Output of a DFT surrogate for real and hypothetical materials:

Compound  Symmetry  Functional  Result
YCr2Ga2Cu4Ir  Cmmm  ML-DFT (r2SCAN)  lowest plasmon frequency 14.9 eV
monoclinic Mo<sub>2</sub>ScYBa<sub>4</sub>S<sub>6</sub>O<sub>6</sub>  Pc  ML-DFT (r2SCAN)  maximum local moment m<sub>max</sub> 0.65 μB
tetragonal SrRb<sub>2</sub>P<sub>4</sub>O<sub>12</sub>  I-4  ML-r2SCAN shifted to the HSE06 gap  coefficient of direct absorption for 589 nm light 0.0 per μm
monoclinic Ba<sub>2</sub>As<sub>2</sub>Zn<sub>15</sub>  P2<sub>1</sub>  ML-DFT (r2SCAN)  net spin moment 0.000 Bohr magnetons per atom
orthorhombic FeRhLaCa  Amm2  ML-DFT (r2SCAN)  absorption cross section per particle volume (C<sub>abs</sub>/V) for a small sphere immersed in water, 400 to 700 nm 15.2 μm²/μm³
Na6H15ClN2Se  P-1  ML-r2SCAN+rVV10  density of states effective mass of holes 17.5 m₀
monoclinic S<sub>13</sub>H<sub>22</sub>O  P2<sub>1</sub>  ML-r2SCAN+rVV10  energy separation ΔE to the next valence band 0.001 eV
cubic Ag<sub>9</sub>Ca<sub>10</sub>NaSb<sub>13</sub>  I-43d  ML-DFT (r2SCAN)  bulk modulus 50 GPa
YHf2WRe5  R3m  ML-DFT (r2SCAN)  maximum plasma frequency 3.48 eV
trigonal Ba<sub>3</sub>Si<sub>6</sub>O<sub>9</sub>N<sub>4</sub>  P3  ML-DFT (r2SCAN)  phonon zero-point energy E<sub>ZP</sub> 91 meV/atom
cubic W<sub>2</sub>VAl<sub>2</sub>MnTa<sub>2</sub>  F-43m  ML-DFT (r2SCAN)  average interband ε₂ between 800 and 2500 nm 37.7
monoclinic Pd<sub>7</sub>InV<sub>3</sub>Nb<sub>21</sub>Hf<sub>8</sub>  C2  ML-DFT (r2SCAN)  D<sub>calc</sub> 10.2 g cm⁻³